Compound, Space group, Theory, Hydrostatic bulk modulus [GPa]
BaNi3Rh, P-31m, ML-DFT (r2SCAN), 79
ordered Mg0.25Hg0.75Se, I-42m, ML-r²SCAN+rVV10, 53
ZrTaTe4, C2/m, ML-r²SCAN+rVV10, 30
Ni3CuPd4 intermetallic, P4/mmm, ML-DFT (r2SCAN), 184
Ti2Ni2Ga intermetallic, P4/mbm, ML-DFT (r2SCAN), 163
BaCo2As2O8, R3m, ML-r²SCAN+U, 78
holmium magnesium niobium silicide Ho2Mg5Nb3Si6, Immm, ML-DFT (r2SCAN), 101
Ba3ZrS6, F222, ML-DFT (r2SCAN), 42
O2MgPd4Ge3, P-4m2, ML-DFT (r2SCAN), 117
Zr4Mo3O, Pmmm, ML-DFT (r2SCAN), 170
TaNbBiFe intermetallic, P4mm, ML-DFT (r2SCAN), 84
aluminum titanium nitride AlTi3N5, P6_3/mmc, ML-DFT (r2SCAN), 223